Machine-learning estimates, not calculations

compound; space group; case; theory; remark; ε(-4/-6) − E_V [eV]
HfZrO4; Pc; Ge_Zr-V_Hf complex, an ordered alloy; ML-estimated HSE06; shallow levels aren't counted; 4.86